Machine-learning estimates (not simulated directly):

## R-3m RbLuO2(10-14) on P63/mmc AgAlO2(11-20)
ML-r2SCAN+rVV10 results
remark: this method failed a lab check
interface separation energy: 1.2 J m-2

## R-3m CdCl2(0001) on Fm-3m KH(110)
ML-r2SCAN+rVV10 results
remark: this method failed a lab check
interface separation energy: 0.2 J m-2

## LiRhO2(0001) grown on CdTe(110)
ML-r2SCAN+rVV10 results
remark: this method failed a lab check
interface separation energy: 0.4 J m-2

## HgCdTe2(112) [zincblende (110)] grown on LuIr2(100), lattice match 3
ML-r2SCAN+rVV10 results
remark: this method failed a lab check
interface separation energy: 2.1 J m-2

## ScS(100) grown on Pb2ZrTiO6(110) [perovskite (100)]
ML-r2SCAN+rVV10 results
remark: this method failed a lab check
interface separation energy: 1.7 J m-2

## P63/mmc PtSn(10-11) on P21/m Zn3Mo2O9(001)
ML-r2SCAN+rVV10 results
remark: this method failed a lab check
interface separation energy: 0.9 J m-2

## R-3m GeSb2Te4(0001) on Fm-3m CeO2(110)
ML-r2SCAN+rVV10 results
remark: this method failed a lab check
interface separation energy: 0.4 J m-2

## BaCu2S2(100) grown on RhSi(100)
ML-r2SCAN+rVV10 results
remark: this method failed a lab check
interface separation energy: 1.8 J m-2